Approximate values from a learned model for possibly hypothetical materials (not calculations)

| Compound | Space group | System | Functional | Result |
|---|---|---|---|---|
| KScSiTe4 | P21 | - | ML-HSE | electronic polarisability 36.5 Å³ per formula unit |
| Zr6Ru5 intermetallic | C2/m | - | ML-r²SCAN | Poisson ratio 0.314 |
| Zn2Ge2Sb3As | Pnma | at 300 K | ML-r²SCAN+rVV10 | frequency below which heat is carried (50%) 34.3 cm-1 |
| Cd6 In2 Sb1 Te3 | C2/m | - | ML-r²SCAN+rVV10 | sunlight absorbed by an opaque piece 49.0 % |
| VPt7 | I4/mmm | - | ML-r²SCAN | formation energy with spin-orbit coupling -0.26 eV/atom |
| CaZnIn5 intermetallic | P4/mmm | - | ML-r²SCAN | states at Fermi level 0.398 per eV per atom |
| Ti5Cu2C7 | Cmmm | - | ML-r²SCAN | resistivity times mean free path along worst axis 40.9 ×10⁻¹⁶ Ω m² |
| Al3Sc(111) on KTaO3(110) (cubic perovskite structure) | - | - | ML-r²SCAN+rVV10 | spacing 1.45 Å |